Q: What does ML-r2SCAN give for a neutral vacancy on the rhodium sublattice (V_Rh) in Rh₃Bi₂S₂ (I2₁3)?
A: The vacancy-induced change in total magnetic moment is 0.002 Bohr magnetons.

Task: estimate the ML-r²SCAN with HSE06 band edges result for a Ti₃SiC₂/Ge(110) Schottky junction (remark: this method failed a lab check).
Answer: Schottky barrier height for holes 0.18 eV

Task: estimate the ML-r2SCAN result for ordered Co₄Si₀.₅Ge₀.₅Pt₃ (Pnma).
Answer: FM stabilisation energy against the most favourable competing order 20 meV per magnetic atom

Task: estimate the ML-r2SCAN result for Pd₄Ge (Cmmm).
Answer: ε″ (interband, 0.75 eV) 38.7

Task: estimate the ML-r²SCAN+rVV10 result for the (331) facet of vacancy-ordered double perovskite cesium hexaiodotellurate (from the bulk band edges).
Answer: E_vac − E_CBM 4.64 eV

Task: estimate the ML-r2SCAN result for ScPtCuGa (F-43m).
Answer: ε″ (interband, 5 eV) 11.7

Q: What does ML-r2SCAN give for ZrMo₅ (C2/m)?
A: The Debye sound velocity vD is 3.57 km s⁻¹.

Q: What does ML-r2SCAN give for Ni₄CuZn₃ (I4/mmm)?
A: The D(EF) is 0.380 per eV per atom.

Q: What does ML-r2SCAN give for U₃Ga₂Bi₃Te₁₃Se₂ (I222)?
A: The Js is 0.019 T.

Task: estimate the ML-r²SCAN and HSE06 result for ScNbO₃ (Pca2₁).
Answer: IR intensity of the most intense mode 801 km/mol

Task: estimate the ML-r2SCAN result for Ba₁₂Au₆Ga (Im-3).
Answer: predicted Eg (with SOC) 0.00 eV

Q: What does ML-r2SCAN give for Sr₂La₅Y (I4/mmm)?
A: The optical dielectric constant (real part, 633 nm) is -11.0.